Estimates, from a fitted model

For each compound: ML-estimated low-frequency dielectric constant; ML-estimated Debye temperature θ_D [K]; ML-estimated high-frequency dielectric constant; ML-estimated fundamental band gap [eV]
Pr6Eu2Be6Ge3O24: 14.7 480 3.6 3.56
FeCo2S4: 16.1 410 15 0.33
K3LaSi3H2O10: 7.5 390 2.6 6.26
monoclinic NaPrV4O12 (P21, monoclinic): 11.1 370 3.9 2.58
ZnY2O4: 12.1 460 3.6 4.73
Sr0.58Ca0.42MnO3: 37.6 560 6.8 1.51
Sr2BaWO6: 22.2 320 4.0 3.67
SmGaO3: 19.6 510 4.2 4.94
Lu2PtSe4: 16.7 200 9 0.98
La2Be2SiO7: 13.3 540 3.5 6.50
Ba5Nb2Sb2O15: 24.0 400 4.3 3.70
Tb2CoO4: 18.0 390 4.3 2.77
AsO2F: 7.3 320 2.8 4.76
CaPt(LaO3)2: 18.2 370 4.7 2.31
Li2MnCoO6 (P21/c): 13.5 510 6.1 1.05
SrBr2O6: 6.9 260 3.0 5.31
orthorhombic OsRu7O16 (Immm, orthorhombic): 16.3 540 14 0.50
Ba3Tb2S5F2: 14.3 270 4.5 2.98
hexagonal Mg2Ru3O8 (P63mc, hexagonal): 14.1 470 7.6 0.50
Hf0.85Si0.15TiO4: 31.8 500 4.9 3.59
CdAlSiO4(OH): 8.5 550 3.0 5.44
Al0.64In0.36N: 10.2 630 4.8 3.39
KIn0.94Sn0.06S2: 10.5 220 4.4 3.02
Mn6.3Cu0.7SbO12: 15.5 490 5.8 1.46